Estimates for ideal, clean interfaces

| Compound | Method | Remark | Work of separation [J m⁻²] |
|---|---|---|---|
| Cr(110)–Hf-terminated HfB<sub>2</sub>(0001) (aluminium diboride structure) interface | estimated r2SCAN+rVV10 | this method has passed no lab check, and failed one on pairs that react | 5 |
| I4/mcm CuAl2(110) on Pm-3m SrMg(110) | estimated r2SCAN+rVV10 | - | 1.8 |
| I4/mcm Ta2Si(101) on P6/mmm TiB2(10-12) | estimated r2SCAN+rVV10 | - | 4.2 |
| Ca(111) on Zr-ended ZrB2(0001) (aluminium diboride structure) | estimated r2SCAN+rVV10 | this method has passed no lab check, and failed one on pairs that react | 2.2 |
| Cu<sub>2</sub>ZnSiS<sub>4</sub>(110) covered by CuInO<sub>2</sub>(01-12) | estimated r2SCAN+rVV10 | - | 0.6 |
| Pm-3m HoMg(100) on P63/mmc MnAs(10-10) | estimated r2SCAN+rVV10 | - | 2.7 |
| Os(0001)–BN(0001) (layered boron nitride structure) interface | estimated r2SCAN+rVV10 | this method failed its lab check | 0.5 |
| cubic C(100) covered by V<sub>2</sub>AlC(0001) | estimated r2SCAN+rVV10 | this method failed a lab check: work of separation | 5.6 |